Estimates for ideal, clean interfaces

| compound | functional | remark | work of interfacial separation [J m-2] |
|---|---|---|---|
| RbAlF4 (001) (P4/mbm)/BaSnF6 (10-10) (R-3) | estimated r2SCAN+rVV10 | - | 0.19 |
| Zr5Te4 (110) (I4/m)/CsAgO (110) (I4/m) | estimated r2SCAN+rVV10 | this method failed a lab check: work of separation | 0.85 |
| Ni3B (010) (Pnma)/TmAu (111) (Pm-3m) | estimated r2SCAN+rVV10 | - | 3.81 |
| La2O2Se (0001) (P-3m1)/HfO2 (001) (P4_2/nmc) | estimated r2SCAN+rVV10 | - | 1.54 |
| CdSe (11-20) (P6_3mc)/MgSc2S4 (110) (Fd-3m) | estimated r2SCAN+rVV10 | - | 0.62 |
| Ti5Si3 (10-11) (P6_3/mcm)/LiI (111) (Fm-3m) | estimated r2SCAN+rVV10 | this method failed a lab check: work of separation | 0.92 |
| Ti5Si4 (100) (P4_12_12)/Pb3O4 (110) (Pbam) | estimated r2SCAN+rVV10 | this method failed a lab check: work of separation | 2.78 |
| La2Zr2O7 (110) (Fd-3m)/Rb2S3 (100) (Cmc2_1) | estimated r2SCAN+rVV10 | - | 0.52 |
| RbLuO2 (0001) (R-3m)/PdSe2 (001) (Pbca) | estimated r2SCAN+rVV10 | - | 0.42 |
| WB2 (0001) (P6_3/mmc)/BiAlO3 (11-20) (R3c) | estimated r2SCAN+rVV10 | this method failed a lab check: work of separation | 3.67 |
| CdZnTe2 (112) (P-4m2) [zincblende (110)]/CrSi2 (10-10) (P6_222) | estimated r2SCAN+rVV10 | - | 1.5 |
| P4/nmm AgLaOS(102) on Pm-3m CsCl(100) | estimated r2SCAN+rVV10 | - | 0.5 |
| P63/mmc Mo2GaC(0001) on P-6m2 TaN(10-10) | estimated r2SCAN+rVV10 | - | 3.8 |
| Pnma Ba3GeO(010) on I41/a BaMoO4(112) | estimated r2SCAN+rVV10 | - | 0.91 |
| Bi (01-12) (R-3m)/Si (111) (Fd-3m) | estimated r2SCAN+rVV10 | this method failed a lab check: work of separation | 1.82 |
| Pnma SrRuO3(010) on Fd-3m ZrW2(110) | estimated r2SCAN+rVV10 | - | 4.82 |